compound; theory; remark; separation work [J m-2]
MgBr₂(0001) covered by HfSiO₄(110); ML-r2SCAN+rVV10; this method failed a lab check; 0.20